Estimates for ideal, clean interfaces

Q: What does ML-predicted r2SCAN+rVV10 give for Fm3̄m VH₂ (111) on Pnma NiGe (011)?
A: The work of separation per unit area is 1.47 J/m².